K2Ti(IO3)6 (space group R-3, #148), absolute temperature 300 K by ML-DFT (r2SCAN) -> lattice contribution to the thermal conductivity 1.32 W/m-K